ML estimates for possibly hypothetical materials (not first-principles results)

Calculations on the (11-20) surface of Mg2As in P63/mmc with ML-DFT (r2SCAN) yield a surface energy of 0.43 J/m2.
With ML-DFT (r2SCAN), we obtain for the (111) surface of CsTaO3 in Pm-3m a surface energy of 0.61 J/m2.
Calculations on V₅CaC₅(010) in C2/m with ML-DFT (r2SCAN) yield a surface energy of 1.40 J/m2.
With ML-DFT (r2SCAN), we obtain for TaOs₁₅As₁₆(011̄2) in R3̄ a surface energy of 1.34 J/m2.
With ML-DFT (r2SCAN), we obtain for Co₃Te₄Pd₃Se₄(201) in C2/m a surface energy of 0.43 J/m2.
With ML-DFT (PBEsol), we obtain for V₇CrSi₁₆(101) in P4/mmm a surface energy of 2.33 J/m2.
With ML-DFT (r2SCAN), we obtain for Li₃MgAu₆(010) in P2₁/m a surface energy of 0.83 J/m2.
With ML-r2SCAN+rVV10, we obtain for ZnBiAs(022̄1) in P3m1 a surface energy of 0.50 J/m2.
With ML-DFT (r2SCAN), we obtain for the (221) facet of Sr₂MgO₂(SO₄) in Pmma a surface energy of 0.79 J/m2.
Calculations on Pd₂CdAl₂Se₅(011) in C222₁ with ML-DFT (r2SCAN) yield a surface energy of 0.42 J/m2.
With ML-DFT (r2SCAN), we obtain for the (321) surface of Mg3Sn in Pm-3n a surface energy of 0.58 J/m2.
With ML-DFT (r2SCAN), we obtain for CaMgZn₄Ga₅(112̄1) in P6₃/m a surface energy of 0.68 J/m2.
Calculations on CTaN₃(111) in Ibca with ML-DFT (r2SCAN) yield a surface energy of 0.65 J/m2.
With ML-DFT (r2SCAN), we obtain for Cu₁₃Ir₂(301̄) in C2/m a surface energy of 1.66 J/m2.
With ML-r2SCAN+rVV10, we obtain for the (331) surface of Y8CrSb3O20 in F-43m a surface energy of 1.15 J/m2.
With ML-DFT (PBEsol), we obtain for Mg₂VAu₈(100) in C2/m a surface energy of 1.20 J/m2.
With ML-DFT (r2SCAN), we obtain for the (001) surface of Sr5PbIr4O18 in P1 a surface energy of 0.58 J/m2.
With ML-DFT (r2SCAN), we obtain for CaTi₃C₃(100) in Pmma a surface energy of 1.29 J/m2.
Calculations on LiZr₂Ta₃Nb₆N₁₂(001) in Amm2 with ML-DFT (r2SCAN) yield a surface energy of 2.48 J/m2.
With ML-r2SCAN+rVV10, we obtain for Pb₂(O₂)F₂(111̄) in C2/m a surface energy of 0.49 J/m2.
Calculations on U₂Mn(101̄1) in P6/mmm with ML-DFT (r2SCAN) yield a surface energy of 1.73 J/m2.
Calculations on Sc₅Ca₈(100) in I4̄3m with ML-DFT (r2SCAN) yield a surface energy of 0.65 J/m2.
With ML-DFT (r2SCAN), we obtain for AgScS₂(201) in Pnma a surface energy of 0.54 J/m2.
Calculations on Mn₉Pd₁₀Al₈(101̄1) in R3 with ML-DFT (r2SCAN) yield a surface energy of 1.58 J/m2.
Calculations on Ca₄AgAu₃(110) in I4/mmm with ML-DFT (PBEsol) yield a surface energy of 0.73 J/m2.
With ML-DFT (r2SCAN), we obtain for CaSc₁₀Zn₆Si₆Ge₂(102) in P4/mmm a surface energy of 1.33 J/m2.
With ML-RPBE, we obtain for the (01-13) surface of Rh2Co3Zr in P-3m1 a surface energy of 1.76 J/m2.
With ML-DFT (r2SCAN), we obtain for the (100) surface of AlIn3SbAs3 in P-43m a surface energy of 0.70 J/m2.
With ML-DFT (r2SCAN), we obtain for Cu₂BeSrSe₄(101) in I4̄2m a surface energy of 0.41 J/m2.
Calculations on Fr₃La(PO₄)₂(011̄2) in P3̄m1 with ML-DFT (r2SCAN) yield a surface energy of 0.40 J/m2.
With ML-DFT (r2SCAN), we obtain for KSrSb(013) in Pnma a surface energy of 0.44 J/m2.
With ML-r2SCAN+rVV10, we obtain for YSiS₃(101̄0) in P3̄1m a surface energy of 0.44 J/m2.